# A fitted model's guesses for known or invented materials (not simulated directly)

ML-r²SCAN+rVV10 run on La₅Pd₂As₂ [Cmce] finished: resistivity times mean free path = 34.3 ×10⁻¹⁶ Ω m²
ML-DFT (r2SCAN) run on Y₁₂Zr₉Zn₅Ga₈Ge₆ [P4/mmm] finished: resistivity times mean free path = 41.3 ×10⁻¹⁶ Ω m²
ML-DFT (r2SCAN) run on Sc₂Pt₂Si [C2/c] finished: resistivity times mean free path = 23.4 ×10⁻¹⁶ Ω m²
ML-DFT (r2SCAN) run on Nb₆Fe₂B [C2/m] finished: resistivity times mean free path = 19.4 ×10⁻¹⁶ Ω m²
ML-DFT (r2SCAN) run on Ti₂GaAl [P3̄m1] finished: resistivity times mean free path = 12.3 ×10⁻¹⁶ Ω m²
ML-DFT (r2SCAN) run on Sc₂SnAl₃ [R3̄m] finished: resistivity times mean free path = 19.2 ×10⁻¹⁶ Ω m²
ML-DFT (r2SCAN) run on Sr3Ni4Ir2As6 [Immm] finished: resistivity times mean free path = 19.0 ×10⁻¹⁶ Ω m²
ML-DFT (r2SCAN) run on PdGeAs4 [P21/c] finished: resistivity times mean free path = 38.7 ×10⁻¹⁶ Ω m²